| crystal | space group | functional | ε″ (interband, 0.5 eV) |
|---|---|---|---|
| Ta4Cr3 | No. 191 | ML-r²SCAN | 84 |
| MgZnGa6 | P4/mmm | ML-r²SCAN | 197 |
| Ta6IrGa | No. 200 | ML-r²SCAN | 77 |
| Nb3CrNi2Ir4 | No. 189 | ML-r²SCAN | 61 |
| VCo3 | No. 221 | ML-r²SCAN | 33.7 |
| Si4Ge2PdRh6Au2 | No. 127 | ML-r²SCAN | 44.4 |
| Nb2NiGa | P6/m | ML-r²SCAN | 78 |
| CaAg12 | No. 14 | ML-r²SCAN | 109 |
| OPd5Rh6 | Cmmm | ML-r²SCAN | 174 |
| CaYAl2Ni | No. 206 | ML-r²SCAN | 50 |
| Sr2Pd4GaGe3 | P-4m2 | ML-r²SCAN | 82 |
| Zr4TiIn2PdPt3 | No. 115 | ML-r²SCAN | 30.4 |
| Ir2AlB2 | No. 139 | ML-r²SCAN | 12.8 |
| BaRu2P2 | No. 216 | ML-r²SCAN | 17.2 |
| MgZn3Sb3 | No. 148 | ML-r²SCAN | 26.5 |
| Ba3Mg22Zn3Ir2Pt3 | No. 187 | ML-r²SCAN | 113 |
| Ru4Se5 | No. 139 | ML-r²SCAN | 37.7 |
| PtGaTc | No. 129 | ML-r²SCAN | 34.2 |
| Rb2YbNb2O7 | No. 139 | ML-r²SCAN | 1.54 |
| Zr4CN | C2/m | ML-r²SCAN | 34.2 |
| Sr2In2SiAgPd2 | No. 160 | ML-r²SCAN | 51 |
| MgPt4Ag3 | No. 51 | ML-r²SCAN | 79 |
| Ca2ScGa6 | P6/mmm | ML-r²SCAN | 25.6 |
| Ba8PtAu2In | No. 10 | ML-r²SCAN | 43.1 |
| CsSr3Pd | No. 221 | ML-r²SCAN | 33.3 |
| ScCo2PdB | No. 123 | ML-r²SCAN | 33.1 |
| Mg8PtIn2 | No. 71 | ML-r²SCAN | 60 |
| CaIn6 | P4/nbm | ML-r²SCAN | 64 |
| LaNi6Si4 | No. 187 | ML-r²SCAN | 68 |
| BaY3Au3 | No. 63 | ML-r²SCAN | 69 |
| Nb4Ru5Ir | P-1 | ML-r²SCAN | 81 |
| La2ZrScCr2Ga3N3 | No. 8 | ML-r²SCAN | 29.4 |